Learned estimates of DFT results for known or invented materials (not simulated directly):

ML-r²SCAN predicts that tetragonal BaCo2NiC (#123) has an ε2^inter(3 eV) of 10.0.
ML-r²SCAN predicts that tetragonal BaSr2La2Y4Pt6 (#127) has an ε2^inter(3 eV) of 6.92.